# Output of a DFT surrogate for known or invented materials (not simulated directly)

Q: What does ML-r²SCAN+U give for monoclinic Ca2IrWO6 [P21/c]?
A: The mean electron mass is 1.70 electron masses.

Q: What does ML-r²SCAN+rVV10 give for orthorhombic Rb2Mg2TiZn3S8 [Pmc21] (remark: without LO-TO splitting)?
A: The top optical phonon is 447 cm⁻¹.

Q: What does ML-DFT (r2SCAN) give for hexagonal TbAuSn [P63mc] (remark: 4f levels left out)?
A: The estimated band gap is 0.00 eV.

Q: What does ML-r²SCAN+rVV10 give for the monoclinic BeReON2H (10-1) surface [Pm]?
A: The ionization potential is 4.54 eV.